Machine-learning estimates, not calculations

Crystal, Method, Remark, Ideal work of separation (W_sep) [J m-2]
TiO(20-1)/PtCoO2(01-12) interface, ML-predicted r²SCAN+rVV10, -, 3.27
Au(100)/Mo2C(101) interface, ML-predicted r²SCAN+rVV10, -, 3.13
VP(10-10)/ErMg(110) interface, ML-predicted r²SCAN+rVV10, -, 2.69
Ni2B(110)/SrMg2N2(0001) interface, ML-predicted r²SCAN+rVV10, this method failed a lab check: work of separation, 2.23